| crystal | space group | system | theory | frequency below which heat is carried (90%) [cm-1] |
|---|---|---|---|---|
| Ag2O3 | Fdd2 | at a temperature of 300 K | ML-r²SCAN | 142 |